Q: What does ML-HSE06 give for Na2CeGdS4 (P-3m1)?
A: The predicted band gap is 2.7 eV.